Values estimated by a neural network (not calculations).

CaCdO2 (space group Pna21) was studied in ML-DFT (r2SCAN), where its electron effective mass m_e* along the c direction equals 0.35 m₀. Ta2WIn5B2 (space group P4/mbm, No. 127) was studied in ML-DFT (r2SCAN), where its minimum plasma energy ħω_p equals 2.24 eV.